Estimates from a network trained on simulations for known or invented materials (not simulated directly)

Calculations on MnMgKCl6 (P-1) with ML-r2SCAN+rVV10 and HSE06 yield a static dielectric constant of 5.91.
Calculations on I on Se's site in NaDySe2 (R-3m) with ML-HSE06 (remark: further charges may be stable; 4f levels left out) yield a transition level above valence band (+1/0) of 2.59 eV.
Calculations on ZrK2RbTeBrF4 (I4mm) with ML-r²SCAN yield a mean electron effective mass of 2.43 electron masses.
Calculations on an InxAl1−xP (x = 0.6875)/AlxGa1−xAs (x = 0.875) heterostructure, (001) orientation, at the in-plane lattice constant of GaAs with ML-HSE06 with spin–orbit coupling (remark: this method failed a lab check) yield a hole barrier from the first layer into the second of -0.08 eV.
Calculations on the ML phosphorene/Tl(10-10) interface with ML-r2SCAN+rVV10 yield a unrelaxed work of separation of 0.48 J/m².
Calculations on a-Al19.2Si15.2La2.6O63 with ML-r²SCAN (remark: a learned potential made the glass) yield a formation energy of -3.08 eV/atom.
Calculations on Ag as a dilute alloying solute in Ru (P6_3/mmc) with ML-r²SCAN yield a heat of solution from its element of 2.03 eV.
With ML-r2SCAN+U+rVV10, we obtain for MoFeK2H2Cl12 (Pnma) a mean electron effective mass of 8.3 electron masses.